{"formula": "Pt3CrHf4Si4", "sg": "Pm", "case": "(10-1) surface plane", "xc": "ML-r2SCAN", "surface energy [J/m2]": 2.19}